ML estimates for known or invented materials (not simulated directly):

amorphous lanthanum tantalum zirconium oxynitride (Ta/(La+Ta+Zr) = 0.32, Zr/(La+Ta+Zr) = 0.2, N/(N+O) = 0.29) by ML-r²SCAN+rVV10 (remark: a learned potential made the glass) => formation energy -2.98 eV/atom